Estimates, from a fitted model

For each compound: ML-estimated highest optical phonon frequency [cm⁻¹]; ML-estimated volume per atom [Å^3]
CoTaSe4, 288 20.4
TeFeNi2O6 (C2/m, no. 12), 713 10.48
DySeF, 338 20.6
K2NaIn0.96Ce0.04F6, 526 15.74
Mg2As0.17P1.83O7, 1224 10.95
BeSiAsP, 597 17.58
MnFS0.8Te2.2, 352 23.5
Ga2AuCe, 207 20.7
Cs2Se2, 212 43.9
Pd7Cl2, 249 16.03
Ta2.1Ni6.9P4, 438 11.95
RbSiHO3, 2063 14.21
ZnTa2Sr3O9, 843 12.89
NiS1.64Se0.36, 459 15.88
CdFO3RbV, 876 15.56
ErSi6, 472 18.84
Cs0.8Li1.2NaAlF6, 687 13.13
Sr6SbAl5, 269 31.4
MoBaS3, 418 22.8
RbInO2 (R-3m), 483 15.24
MgGd2ZnO5, 673 12.31
K2Re0.95Pt0.05Cl6, 359 26.7
LiEu3O8, 761 12.63
BiInCo2O6, 660 11.71
Ag3Cl6Gd, 262 24.7
GdFe3(NdO3)4, 660 12.47
NaGe2Sb2, 235 27.1
NiZrGe, 286 15.57
In6MgSr3Si2O17, 928 13.21
CrAs0.31Sb0.69, 268 18.30
CsTcO4 (I41/a), 933 20.7
FI, 415 25.2